## Te$_{7}$O$_{6}$F$_{30}$ (R-3, #148)
ML-r2SCAN+rVV10 results
estimated VBM–CBM gap: 3.71 eV

## K$_{2}$CuAlP$_{2}$ (P-4m2, #115)
ML-r2SCAN+rVV10 results
B$_{0}$: 39.8 GPa

## BiMg$_{2}$Ga$_{4}$ (C2/c, #15)
ML-r²SCAN results
shear modulus: 16.9 GPa

## amorphous Si86B14 oxynitride with 50% N
ML-r2SCAN+rVV10 results
remark: a learned potential made the glass
mass per unit volume: 2.61 g/cm^3

## Tl$_{2}$SrSnTe$_{4}$ (I-42m, #121)
ML-r²SCAN results
B$_{0}$: 22.0 GPa

## β-In0.25Ga1.75O3/β-Al1.5Ga0.5O3 on β-Al1.5Ga0.5O3(−201)
an ML model of a dielectric-dependent hybrid + SOC results
remark: this method failed a lab check
electron barrier from β-In$_{0.25}$Ga$_{1.75}$O$_{3}$ into β-Al$_{1.5}$Ga$_{0.5}$O$_{3}$: 1.47 eV

## CsV$_{4}$Te$_{4}$S$_{4}$ (P-3, #147)
ML-r2SCAN+rVV10 results
remark: without LO-TO splitting
ω$_{max}$(Γ): 411 1/cm

## Ag$_{2}$CdGeSe$_{4}$ (001) (I-42m, #121)
ML-r²SCAN results
ionisation energy: 5.25 eV